Estimates, from a fitted model

# ML-estimated C_12 [gigapascals]; ML-estimated Debye temperature θ_D [K]
B₂HoNi₂O: 125, 456
RuSi₂.₂₃B₀.₁: 122, 584
PbZn₀.₂Nb₀.₈O₃: 73, 305
Ho0.9Nd0.1: 26.8, 179
Ca₃CdNb₂O₉: 106, 471
CGePtTi: 145, 356
KCl₀.₁₈Br₀.₈₂: 6.5, 178
Ni₃.₀₄Al₀.₈₈Ta₀.₀₇₉₂Ti₀.₀₀₀₈: 151, 461
Tm₀.₇₅Y₀.₂₅: 30.6, 196
BiMoO₇V: 32.6, 299
PbLiF3: 39.4, 293
Bi₂Ca₆O₁₇Si₄: 51, 461
SeF6: 3.35, 152
TmIn4Al8 (I4/mmm): 47.0, 275
Pt₂S₇Sm₂: 50, 278
Cl₃RbZn (Pm3̄m): 23.2, 243
Mg₀.₉₈Pd₀.₀₂O₂H₂: 42.3, 577
Mg0.99Mn0.01O2H2: 42.6, 576
Y₀.₈Ce₀.₂Cu (Pm3̄m): 47.1, 250
Cl₂CsK: 7.9, 176
Br₆Rb₂S: 11.9, 140
F₁₁HfNiSb: 16.7, 291
Tb₀.₂Gd₀.₈: 24.8, 172
Ti0.09V0.91: 121, 381
N₇Nb₈ (P4₃32): 155, 543
Br₃TlZn: 12.0, 123
Br₈CsHg₂K₃: 8.5, 106
Pt₀.₈₈Ru₀.₁₂: 227, 249
Sc₀.₈Fe₀.₂Sb: 51, 279
Br₆Cs₂InNa: 12.0, 147
Mo₃Sb₅.₂₃Te₁.₇₇: 72, 290
PbMg₀.₁₂Nb₀.₈₈O₃ (Pm3̄m): 81, 335